Surrogate-model predictions

| compound | case | functional | neutral binding energy [eV] |
|---|---|---|---|
| hexagonal GaN | single C interstitial and one As atom in place of a host N atom side by side | surrogate HSE06 | 0.3 |